Estimated by a model fitted to DFT

Within ML-r2SCAN+rVV10, 413 MAX phase AlTi$_{4}$N$_{3}$ (0001) on tetragonal TaO$_{2}$ (100) is found to have a work of separation (WoS) of 4.3 J m⁻².

fcc Al (110) on fcc Ni (110) was studied in ML-r2SCAN+rVV10, where its work of separation (WoS) equals 4.5 J m⁻².

a La (001) coating on matlockite-structured LaOBr (001) was studied in ML-r2SCAN+rVV10 (remark: this method failed a lab check: a work of adhesion's change between two substrates), where its interfacial cleavage energy equals 0.6 J m⁻².

Within ML-r2SCAN+rVV10, Pm-3m Cu3Au(111) on R3m MoS2(0001) (remark: this method failed a lab check: work of separation) is found to have a work of separation (WoS) of 0.9 J m⁻².